Task: estimate the ML-r2SCAN meta-GGA result for C$_{17}$H$_{12}$O$_5$ [No. 4] (calculated at 300 K).
Answer: heat-capacity-weighted mean anharmonic linewidth relative to frequency (%) 4.10

Task: estimate the ML-r2SCAN meta-GGA result for GaNaO$_6$Si$_2$ [No. 15] (calculated at 300 K).
Answer: heat-capacity-weighted mean anharmonic linewidth relative to frequency (%) 1.75

Task: estimate the ML-r2SCAN meta-GGA result for Mg2CdGeSe4 [I-42m] (at 300 K).
Answer: heat-capacity-weighted mean anharmonic linewidth relative to frequency (%) 2.10

Q: What does ML-r2SCAN+U give for PMnGeO5 [P-1] (at 300 K)?
A: The heat-capacity-weighted mean anharmonic linewidth relative to frequency (%) is 2.31.